Crystal  Theory  Unrelaxed work of adhesion [J/m2]
single-layer Sb2Te3 on a Fe (100) electrode  ML-r2SCAN+rVV10  2.72
single-layer Bi2Te3 on a Zn (0001) electrode  ML-r2SCAN+rVV10  0.45
single-layer MoSi2N4 on an Os (10-10) electrode  ML-r2SCAN+rVV10  0.54
single-layer α-In2Se3 (octahedral In down) on a Co (0001) electrode  ML-r2SCAN+rVV10  2.21